melt-quenched amorphous 40.7Al2O3–28.8In2O3–18.6SnO2–11.9SiO2 (mol%) | ML-r2SCAN (remark: a learned potential made the glass) | total dielectric constant (electronic + ionic) 11.3
rhombohedral Al3Zn2CdGa3Te6S6 (space group R-3) | ML-r²SCAN+rVV10 | estimated bandgap energy 1.98 eV
CdCN2 (space group I-42d), neutral N vacancy, N-rich | ML-r2SCAN | defect formation enthalpy ΔHf 2.47 eV
Ca3BiSnO4 (space group Pmmn) | ML-r2SCAN | estimated bandgap energy 0.00 eV